Task: estimate the ML-r2SCAN+rVV10 result for CsNaSe [P4/mmm] (at 300 K).
Answer: median heat-carrier lifetime 8.3 ps